Surrogate-model predictions

{"compound": "hexagonal yttrium disilicide (11-20)/cubic Ta3Al2C(110)", "method": "surrogate r2SCAN+rVV10", "work of interfacial separation [J/m^2]": 2.87}
{"compound": "trigonal titanium disulfide (0001)/cubic potassium oxide (111)", "method": "surrogate r2SCAN+rVV10", "work of interfacial separation [J/m^2]": 0.53}